Calculated results with some random noise added

* wurtzite GaN (P63mc), single C atom replacing N paired with the B-on-Ga substitution at nearest-neighbour distance: approximate HSE06 (remark: B_Ga–C_N(+3) has rearranged away from the named sites; the host may rearrange around C_N(+3)) energy lowering upon pairing, B_Ga(0) + C_N(+3) → B_Ga–C_N(+3) 2.31 eV
* crystalline InGaZnO4, with Ga and Zn ordered in rows, single Hf atom replacing In with the Li_Zn substitutional defect as its nearest neighbour: approximate HSE06 binding energy of the complex formed via Hf_In(+1) + Li_Zn(-1) → Hf_In–Li_Zn(0) 0.83 eV
* monoclinic ZrO2, complex of Hf in place of one Zr atom and an O atom at an interstitial site: approximate HSE06 +2/0 transition level relative to the CBM (downward) 3.69 eV
* β-Ga2O3 (C2/m), nearest-neighbour pair of a single Li atom replacing Ga and a single S atom replacing O: approximate HSE06 (0/-2) level measured from the valence band maximum 2.17 eV
* rutile SnO2 (P42/mnm), Al_Sn-N_O pair: approximate HSE06 (remark: Al_Sn–N_O(+3) has rearranged away from the named sites) ε(+3/-1) above the valence band maximum 1.63 eV
* anatase TiO2, nearest-neighbor pair of an extra, interstitial H atom and Mg on the Ti site: approximate HSE06 binding energy (positive if they attract) (Mg_Ti(-2) + H_i(+1) → Mg_Ti–H_i(-1)) 0.21 eV
* β-Si3N4 (P63/m), C replacing a Si atom: approximate HSE06 +1/0 level, VBM-referenced 0.51 eV
* wurtzite AlN (P63mc), nearest-neighbor pair of Be replacing an Al atom and a B_Al substitution: approximate HSE06 transition level above valence band (0/-1) 1.21 eV
* HfZrO4 (Pc), F on the O sublattice and Ti on the Hf sublattice side by side, an ordered alloy: approximate HSE06 equilibrium binding energy at the conduction band's bottom 0.4 eV
* cubic In2O3, Mg_In substitution next to a vacant In site: approximate HSE06 (remark: the host may rearrange around v_In(+1)) binding energy (positive if they attract) (Mg_In(-1) + v_In(+1) → Mg_In–v_In(0)) 1.44 eV
* monoclinic HfO2, one Al atom in place of a host Hf atom immediately neighbouring an interstitial F atom: approximate HSE06 (remark: Al_Hf–F_i(0) can rearrange into a lower defect; Al_Hf–F_i can rearrange into a lower defect) location of ε(0/-2) above the valence band edge 1.55 eV
* A-La2O3, substitutional silicon on the lanthanum sublattice paired with a H_i interstitial: approximate HSE06 pair binding energy (Si_La(+1) + H_i(+1) → Si_La–H_i(+2)) 0.91 eV
* sinoite (Si2N2O), N vacancy: approximate HSE06 (remark: v_N(0) can rearrange into a lower defect; v_N can rearrange into a lower defect) energy of the 0/-1 transition above the valence band top 3.35 eV
* zinc-blende InP, C_P substitutional defect as a nearest neighbour of the Zn-on-In substitution: approximate HSE06 (remark: C_P–Zn_In(+2) can rearrange into a lower defect; the host may rearrange around C_P–Zn_In(+2)) stabilization energy of the pair in C_P(-1) + Zn_In(-1) + 4 h⁺ → C_P–Zn_In(+2) 0.21 eV
* cubic diamond (C), complex of the Si_C substitutional defect and a vacancy left by a missing C atom at nearest-neighbour separation: approximate HSE06 binding energy of the pair in charge state 0 5.24 eV
* cubic Sc2O3 (Ia-3), complex of a vacant O site and a H_i interstitial: approximate HSE06 (remark: the atom fills the vacancy) transition level above valence band (+1/0) 4.74 eV
* alpha-Al2O3, one C atom in place of a host O atom with Mg on the Al sublattice as its nearest neighbour: approximate HSE06 transition level for 0/-1 relative to the VBM 3.5 eV
* zinc-blende GaP (F-43m), extra, interstitial H atom paired with a H atom at an interstitial site: approximate HSE06 defect-pair binding energy for H_i(-1) + H_i(+1) → H_i–H_i(0) 2.25 eV
* cubic BN, complex of a Mg_B substitution and a missing N atom: approximate HSE06 (remark: v_N can rearrange into a lower defect) reaction energy gain for Mg_B(-1) + v_N(+2) → Mg_B–v_N(+1) 3.91 eV
* diamond-cubic Ge, nearest-neighbor pair of a hydrogen atom at an interstitial site and sulfur substituting for germanium: approximate HSE06 binding energy for E_F pinned at the conduction band's bottom 0.95 eV
* wurtzite ZnO, vacancy of O next to a vacancy of O: approximate HSE06 (remark: v_O–v_O(+4) may not be converged) binding energy (attraction positive) for v_O(+2) + v_O(+2) → v_O–v_O(+4) -1.08 eV
* WSe2 (P63/mmc), Ag migration by the interstitial mechanism, bulk 2H, charge +1: approximate r2SCAN kinetic barrier to long-range diffusion (within the (0 0 1) plane) 0.4 eV
* zinc-blende CdTe, first-neighbour pair formed by the Cd monovacancy and an empty Te lattice site: approximate HSE06 pair binding energy (v_Cd(0) + v_Te(+2) → v_Cd–v_Te(+2)) 0.64 eV
* ZrSiO4 (I41/amd), N at an O site beside N at an O site: approximate HSE06 (remark: N_O–N_O(+4) may not be converged; the host may rearrange around N_O–N_O(+3); the host may rearrange around N_O–N_O(+4)) +4/+3 thermodynamic level (from VBM) 1.1 eV
* rock-salt MgO, F substituting for O directly beside Ti occupying one Mg site: approximate HSE06 +1/0 charge-state transition energy above the VBM 6.86 eV
* 4H-silicon carbide, F-on-C substitution paired with a vanadium-on-Si substitution: approximate HSE06 (0/1-) defect level above the top of the valence band 2.37 eV
* SiGe, ordered as zinc blende (the real alloy is random), B on Ge's site next to a vacancy of Si: approximate HSE06 pair binding energy for a Fermi level at mid-gap -0.05 eV
* bulk 2H-WS2, 1NN complex of Cl occupying one S site with the W vacancy: approximate HSE06 (-1/-2) level measured from the valence band maximum 1.47 eV
* silicon, Bi_Si-Pt_Si pair: approximate HSE06 ε(+1/0) − E_V 0.83 eV
* bixbyite Y2O3, interstitial H next to interstitial O: approximate HSE06 complex binding energy for total charge +2 -0.12 eV
* GeO2 (P3121), interstitial Ti atom in the +4 charge state, α-quartz: approximate r2SCAN diffusion barrier (along [0 0 1]) 0.79 eV